Approximate values: calculated results with some random noise added.

Turning to Al0.5Ga0.5As on (001) GaAs with P substitution for As at the interface (impurity sheet density 0.78×10¹⁴ cm⁻²), the approximate r2SCAN change in band lineup (Al0.5Ga0.5As minus GaAs) amounts to about 0.0 eV.
At the approximate HSE06 level, the (0/+1) level's depth below the conduction band minimum for Al on Hf's site next to Sn on Hf's site in monoclinic HfO2 (P21/c) (remark: the host may rearrange around Al_Hf–Sn_Hf(+1)) is 4.74 eV.
Within approximate r2SCAN, the minimum energy found with respect to the nearest pair for charge +1 and defect–defect distance 4.6 Å for As on Si's site next to Sn on Ge's site in zinc-blende SiGe (F-43m, an ordered alloy) (remark: As_Si–Sn_Ge(+1) can rearrange into a lower defect) comes to 0.23 eV.
Approximate HSE06 puts the (+2/+3) level's depth below the conduction band minimum for the N(O)-Li(i) complex in m-HfO2 at about 4.3 eV.
Approximate r2SCAN | the Cd(Ga)-V(N) complex in GaN | metastable (+1/+2) level relative to the valence band maximum | -0.01 eV
Approximate r²SCAN (VASP, relaxed) impurity segregation energy from the bulk for Ga substituting for Si on the film side of the interface between Si and amorphous Ti0.50Si0.50 (sample 6, site 5, coordinated by 6 Ti and 2 Si): about -0.80 eV.
Within approximate r2SCAN, the association energy (> 0 is attractive) for Sn(Hf) (q = 0) + V(Hf) (q = -1) → (Sn(Hf)–V(Hf)) (q = -1) for the Sn(Hf)-V(Hf) complex in monoclinic HfO2 (P21/c, no. 14) (remark: the host may rearrange around Sn_Hf–v_Hf(-1); Sn_Hf–v_Hf can rearrange into a lower defect; the host may rearrange around v_Hf(-1)) comes to 0.1 eV.
For the minimum energy found with respect to the nearest pair for charge 0 and defect–defect distance 3.98 Å for the F(S)-Nb(Mo) complex in 2H-MoS2 (P63/mmc, no. 194), the approximate r2SCAN value is 0.59 eV.
Turning to the In2Se3-oct/GeBi2Te4 vdW heterojunction (remark: unreliable, as it has next to no gap; this method failed a lab check: barrier for holes), the approximate r²SCAN+rVV10 with HSE06 band edges band offset VBM(bottom layer) − VBM(top layer) amounts to about 1.0 eV.
For the band offset VBM(first layer) − VBM(second layer) for the SiGe (Ge fraction 0.5)/Si0.25Ge0.6875Sn0.0625 heterojunction, (001) orientation, at the in-plane lattice constant of Si0.25Ge0.75, the approximate HSE06+SOC value is -0.3 eV.
For an O(i) center in monoclinic ZrO2 (P21/c, no. 14), approximate HSE06 gives the metastable (-2/-1) level's depth below the conduction band minimum as 3.4 eV.
For a system consisting of the O-doped Cu Σ13(510) GB (interstitial site 2), the approximate r2SCAN segregation energy per defect is about -1.1 eV.
For the ZnSe(110) [F-43m]/ScAuSn(110) [F-43m] heterojunction, the approximate r²SCAN+rVV10 with HSE06 band edges band offset CBM(film) − CBM(substrate) is about 0.2 eV.
Our approximate r²SCAN+rVV10 with HSE06 band edges estimate of the band offset CBM(film) − CBM(substrate) for P-4m2 AlInAs2(001) [zincblende (100)] on R3m GeTe(11-20) is -0.14 eV.
At the approximate r2SCAN level, the formation energy ΔEf per vacancy for the germanium–vacancy pair moving on the gold sublattice in Au is about 0.51 eV.
Based on approximate r2SCAN, the formation energy ΔEf per vacancy for the titanium–vacancy pair moving on the iridium sublattice in Ir is estimated at 1.6 eV.
